{"formula": "HfGeAsO6", "sg": "F-43m", "xc": "ML-r2SCAN+U", "transverse sound speed [km/s]": 3.45}
{"formula": "Ca4Sb2Se", "sg": "I-42d", "xc": "ML-r2SCAN+rVV10", "transverse sound speed [km/s]": 2.57}
{"formula": "niobium vanadium molybdenum sulfide NbVMo2S8", "sg": "Pmm2", "xc": "ML-r2SCAN+rVV10", "transverse sound speed [km/s]": 2.77}
{"formula": "Ca-Sc-Zn compound Ca2Sc3Zn", "sg": "P6_3/mmc", "xc": "ML-r²SCAN", "transverse sound speed [km/s]": 2.91}
{"formula": "scandium manganese silicide ScMn3Si4", "sg": "Pm", "xc": "ML-r²SCAN", "transverse sound speed [km/s]": 4.43}
{"formula": "Sr7YMn3Te2O18", "sg": "P-1", "xc": "ML-r2SCAN+U", "transverse sound speed [km/s]": 3.35}
{"formula": "lanthanum gold arsenide La6AuAs2", "sg": "P-62m", "xc": "ML-r²SCAN", "transverse sound speed [km/s]": 1.77}
{"formula": "ScOCl", "sg": "Pmmn", "xc": "ML-r2SCAN+U+rVV10", "transverse sound speed [km/s]": 2.99}